Estimated by a model fitted to DFT

ML-estimated HSE06 run on 4H-SiC, Be on C's site next to interstitial Li finished: Fermi-level-dependent binding energy at the valence band's top = 0.64 eV